Estimated by a model fitted to DFT

{"formula": "Nb3Se4(10-10)/Si(111)", "xc": "ML-estimated r2SCAN+rVV10", "remark": "this method failed a lab check: work of separation", "work of separation [J/m²]": 1.8}
{"formula": "α-W(100)/t-ZrO2(001)", "xc": "ML-estimated r2SCAN+rVV10", "remark": "this method failed a lab check: work of separation", "work of separation [J/m²]": 2.77}
{"formula": "LuMg(111)/Ta2C(0001)", "xc": "ML-estimated r2SCAN+rVV10", "work of separation [J/m²]": 3.15}
{"formula": "Ni3Si(111)/Bi2Te2S(0001)", "xc": "ML-estimated r2SCAN+rVV10", "remark": "this method failed a lab check: work of separation", "work of separation [J/m²]": 1.06}
{"formula": "I4/mcm TiSb2(101) on P4/mmm TiAl(110)", "xc": "ML-estimated r2SCAN+rVV10", "work of separation [J/m²]": 2.28}
{"formula": "TaN(10-10) (P-6m2)/Nb(110)", "xc": "ML-estimated r2SCAN+rVV10", "work of separation [J/m²]": 3.87}
{"formula": "MgH2(110)/PdS(101)", "xc": "ML-estimated r2SCAN+rVV10", "work of separation [J/m²]": 1.14}
{"formula": "Fm-3m ZrN(100) on Pm-3m NbO(100)", "xc": "ML-estimated r2SCAN+rVV10", "work of separation [J/m²]": 2.47}
{"formula": "Fd-3m ZnAl2O4(110) on I-42d ZnGeAs2(110)", "xc": "ML-estimated r2SCAN+rVV10", "work of separation [J/m²]": 1.06}
{"formula": "Pm-3m ScAl3(111) on P-62m TaN(10-10)", "xc": "ML-estimated r2SCAN+rVV10", "work of separation [J/m²]": 4.01}
{"formula": "I4/m Nb5Se4(100) on Fm-3m HfC(100)", "xc": "ML-estimated r2SCAN+rVV10", "work of separation [J/m²]": 0.82}
{"formula": "KCuO2(010)/CaAl4O7(100)", "xc": "ML-estimated r2SCAN+rVV10", "work of separation [J/m²]": 0.98}